Calculated results with some random noise added

Formula & System & Functional & Remark & Result \\
\hline
wurtzite GaN & V_Ga defect with C substituting for Ga as its nearest neighbour & approximate HSE06 & - & thermodynamic -1/-2 level above the valence band 1.71 eV \\
θ-Al2O3 & F in place of one O atom next to Hf on the Al site & approximate HSE06 & - & -1/-2 level relative to the VBM 5.49 eV \\
monoclinic ZrO2 & scandium atom occupying a zirconium site & approximate HSE06 & - & 0/-1 level relative to the VBM 0.75 eV \\
zircon (ZrSiO4) & nearest-neighbor pair of F on the O site and a F_O substitution & approximate HSE06 & the host may rearrange around F_O–F_O(-1) & (-1/-2) level measured from the valence band maximum 5.88 eV \\